Surrogate-model predictions

Compound; Functional; Remark; Work of separation [J/m²]
TiN (001)/scheelite-structured PbWO4 (101); ML-r²SCAN+rVV10; this method failed a lab check: a work of adhesion's change between two substrates; 1
BaO2 (001) (I4/mmm) grown on Y3TaO7 (010) (C2221); ML-r²SCAN+rVV10; -; 0.7
Pr (0001) (P63/mmc) grown on Bi2O2Se (112) (I4/mmm); ML-r²SCAN+rVV10; this method failed a lab check: work of separation; 2.4
Fm-3m Ir(100) on Fm-3m ScB12(100); ML-r²SCAN+rVV10; -; 5.5